ML-DFT-r2SCAN predicts that rhombohedral LaPtAu4Ga2 intermetallic [#166] has a plasma frequency of 5.03 eV.
ML-DFT-r2SCAN predicts that hexagonal Sc6Al3CrGa2 intermetallic [#194] has a plasma frequency of 2.04 eV.
ML-DFT-r2SCAN gives tetragonal La5MgGe4 (lanthanum magnesium germanide) [#123] a plasma frequency of 2.37 eV.
ML-DFT-r2SCAN gives orthorhombic Zr12Ga3Mo2Pt14 intermetallic [#74] a plasma frequency of 2.73 eV.
ML-DFT-r2SCAN gives triclinic Sr2Li3Hg5Pb10 intermetallic [#1] a plasma frequency of 3.25 eV.
ML-DFT-r2SCAN predicts that hexagonal Ti5FeAl3 intermetallic [#193] has a plasma frequency of 2.13 eV.
ML-DFT-r2SCAN gives CaNb4S8 [P63/mmc] a plasma frequency of 1.84 eV.
ML-DFT-r2SCAN gives LiMg3Ir12 [I4/m] a plasma frequency of 3.33 eV.
ML-DFT-r2SCAN gives Dy2MgSn2 [P4/mbm] a plasma frequency of 2.66 eV.
ML-DFT-r2SCAN gives orthorhombic TaZrAg4 intermetallic [#65] a plasma frequency of 4.05 eV.
ML-DFT-r2SCAN gives tetragonal Ba2NdPd4As3 (barium neodymium palladium arsenide) [#115] a plasma frequency of 2.69 eV.
ML-DFT-r2SCAN predicts that monoclinic AsCd4Se3 [#13] has a plasma frequency of 1.83 eV.
ML-DFT-r2SCAN predicts that cubic Pd4Ag3Ga2 intermetallic [#217] has a plasma frequency of 5.38 eV.
ML-DFT-r2SCAN gives hexagonal Pt2InBi intermetallic [#187] a plasma frequency of 6.42 eV.
ML-DFT-r2SCAN predicts that cubic Tb2Y2In2Cu3 intermetallic [#225] has a plasma frequency of 2.68 eV.
ML-DFT-r2SCAN predicts that rhombohedral CaNi2Ge (calcium nickel germanide) [#166] has a plasma frequency of 5.71 eV.